Estimated by a model fitted to DFT

## Nb3B4(001)/NaH(100) stack
surrogate r2SCAN+rVV10 results
remark: this method failed a lab check: work of separation
ideal work of separation (W_sep): 1 J/m²

## I-42d ZnSnP2(110) on Ibam Ba2ZnAs2(010)
surrogate r2SCAN+rVV10 results
ideal work of separation (W_sep): 0.8 J/m²

## Hf5Ge3(10-10)/SiC(110) (F-43m) stack
surrogate r2SCAN+rVV10 results
remark: this method failed a lab check: work of separation
ideal work of separation (W_sep): 4.5 J/m²

## cubic TaN(100)/AuSn(10-11) stack
surrogate r2SCAN+rVV10 results
ideal work of separation (W_sep): 1.8 J/m²

## NiSb(10-10)/TiGe2(111) stack
surrogate r2SCAN+rVV10 results
ideal work of separation (W_sep): 1.6 J/m²

## NiB(010)/SrAgP(10-12) stack
surrogate r2SCAN+rVV10 results
remark: this method failed a lab check: work of separation
ideal work of separation (W_sep): 1.7 J/m²

## Pm-3m LaPb3(111) on Pm-3m ThRh3(111)
surrogate r2SCAN+rVV10 results
ideal work of separation (W_sep): 2.5 J/m²

## CsAu(110)/Li3N(10-10) stack
surrogate r2SCAN+rVV10 results
ideal work of separation (W_sep): 0.4 J/m²